Estimated by a model fitted to DFT

* MoN(10-10) on top of Mo2B(001): ML-predicted r2SCAN+rVV10 work of separation W_sep 5.18 J/m²
* Ca(001) coating on Ti-terminated Ti2SnC(0001): ML-predicted r2SCAN+rVV10 (remark: this method has passed no lab check, and failed one on pairs that react) work of separation W_sep 1.98 J/m²
* NiAl(110) coating on Ta2Si(101): ML-predicted r2SCAN+rVV10 (remark: this method has passed no lab check, and failed one on pairs that react) work of separation W_sep 3.62 J/m²
* FeNi(001) on top of Cu2ZnSnS4(001): ML-predicted r2SCAN+rVV10 (remark: this method failed a lab check: work of separation) work of separation W_sep 2.66 J/m²